Surrogate-model predictions

MgAg(110) on PtSn(10-10)
functional: ML-estimated r2SCAN+rVV10
work of separation: 1.75 J/m²

palladium(111) on indium phosphide (110)
functional: ML-estimated r2SCAN+rVV10
remark: this method failed a lab check: work of separation
work of separation: 2.58 J/m²

yttrium monoselenide (100) on cubic carbon(111)
functional: ML-estimated r2SCAN+rVV10
remark: this method failed a lab check: work of separation
work of separation: 3.28 J/m²

I41/amd ThCl4(101) on P4mm PbTiO3(100)
functional: ML-estimated r2SCAN+rVV10
work of separation: 0.33 J/m²

BST50(100) [perovskite (110)] on calcium metaniobate (100)
functional: ML-estimated r2SCAN+rVV10
work of separation: 0.96 J/m²

Nb4O5(100) on erbium arsenide (100)
functional: ML-estimated r2SCAN+rVV10
work of separation: 2.3 J/m²

Pm-3m TbMg(100) on Pnma Ca3AsN(100)
functional: ML-estimated r2SCAN+rVV10
remark: this method failed a lab check: work of separation
work of separation: 1.41 J/m²

LaZn(110) on AuSn(0001)
functional: ML-estimated r2SCAN+rVV10
work of separation: 2.53 J/m²

Pnma BaCO3(100) on Pnma GeS(100)
functional: ML-estimated r2SCAN+rVV10
work of separation: 0.37 J/m²

Fm-3m Pt(110) on Fm-3m Ca(111)
functional: ML-estimated r2SCAN+rVV10
work of separation: 4.16 J/m²

P63/mmc Ti(10-10) on I41/amd WB(001)
functional: ML-estimated r2SCAN+rVV10
work of separation: 5.22 J/m²

calcium hydride chloride (001) on lanthanum fluoride selenide (10-10)
functional: ML-estimated r2SCAN+rVV10
work of separation: 0.35 J/m²